1. Ag3CuO6(011) (P1, #1): ML-r²SCAN+rVV10 valence band maximum below the vacuum level 6.60 eV
2. GeO2–Sc2O3–Y2O3 glass (82.4 mol% GeO2, 10.6 mol% Sc2O3, 7.1 mol% Y2O3): ML-r²SCAN (remark: a learned potential made the glass) formation energy -2.50 eV per atom
3. junction between InxGa1−xAs (x = 0.9375) and InAs1−xPx (x = 0.75) on ZnSe(110): ML-HSE06+SOC (remark: this method failed a lab check) conduction-band edge of InAs0.25P0.75 above that of In0.9375Ga0.0625As 0.33 eV
4. Rb2Zn3O4 (C2/c): an ML model of an optimally tuned hybrid with spin-orbit coupling predicted bandgap 4.18 eV